Surrogate-model predictions

At the ML-estimated HSE06 level, P on O's site next to Re on Hf's site in monoclinic HfO2 shows a pair binding energy at total charge 0 of 1.25 eV.

At the surrogate HSE06 level, the 1NN complex of Ni at an interstitial site with a single Ga atom replacing P in zinc-blende InP shows a binding energy, neutral complex from neutral partners of 0.84 eV.